| formula | symmetry | system | functional | result |
|---|---|---|---|---|
| S16O31 | No. 1 | - | ML-r2SCAN+rVV10 | bulk modulus B0 15.3 GPa |
| Mn4Si7 | P-4c2 | Mn and Si on each other's sites, charge: 0 | ML-DFT-r2SCAN | E_f (close antisite pair) 3.83 eV |